Surrogate-model predictions

Formula  Functional  Remark  Work of separation per unit area [J/m2]
film of VTc(100) on PrPt$_2$(100)  estimated r2SCAN+rVV10  -  3.91
film of MgAu(111) on YPt$_2$(100)  estimated r2SCAN+rVV10  -  2.5
film of MgTe(11$\bar{2}$0) on SrH$_2$(100)  estimated r2SCAN+rVV10  -  0.67
P21/c Pd7Se2(100) on Pm-3m VIr3(111)  estimated r2SCAN+rVV10  -  3.49
film of Nb$_5$Se$_4$(100) on Al(111)  estimated r2SCAN+rVV10  -  0.61
Fddd TiSi2(001) on P-6m2 MoP(10-11)  estimated r2SCAN+rVV10  -  4.02
film of TiTc(100) on Zr$_3$GeO$_8$(001)  estimated r2SCAN+rVV10  this method failed a lab check: work of separation  2.84
film of Pb(111) on TaIr$_3$(100)  estimated r2SCAN+rVV10  -  3.21